These calculated values have been blurred a little, so none is exact.

Modelling P on Si's site next to interstitial H in diamond cubic Si (Fd-3m) with approximate HSE06 hybrid DFT, one finds that the metastable double donor level (2+/+) above E_v is 0.57 eV.
In the approximate r2SCAN meta-GGA description of Si on Hf's site next to interstitial N in monoclinic HfO2 (P21/c), the metastable transition level (4+/3+) above E_v is about -0.40 eV.
Going by approximate HSE06 hybrid DFT, the metastable double acceptor level (-/2-) above E_v for a W-for-Hf substitution in ferroelectric orthorhombic HfO2 should be 5.64 eV.
For a system consisting of the Sn-vacancy pair (Sn_In–V_In) in bixbyite In2O3 (Ia-3, #206), the approximate HSE06 hybrid DFT metastable acceptor level (0/-) above E_v is about 2.24 eV.
Approximate r2SCAN meta-GGA puts the metastable acceptor level (0/-) above E_v for the Mg-C pair (Mg_C–C_i) in diamond (C) (remark: Mg_C–C_i(0) has rearranged away from the named sites) at 2.69 eV.
For As on C's site next to P on C's site in C (Fd-3m), approximate r2SCAN meta-GGA gives the metastable double donor level (2+/+) above E_v as 3.1 eV.
In the approximate HSE06 hybrid DFT description of the La-Si pair (La_Hf–Si_Hf) in ferroelectric orthorhombic HfO2, the metastable double acceptor level (-/2-) above E_v is 5.77 eV.
